Learned estimates of DFT results for real and hypothetical materials:

We ran ML-r²SCAN+rVV10 with HSE06 band edges on BaMg$_{2}$As$_{2}$(0001)/strontium fluoride (111) and found that its VBO (BaMg$_{2}$As$_{2}$ relative to SrF$_{2}$) is 6.28 eV.